Surrogate-model predictions

Formula, Method, Work of separation W_sep [J m-2]
Ta5N6(10-10)/Fe2B(001) interface, ML-r2SCAN+rVV10, 4.85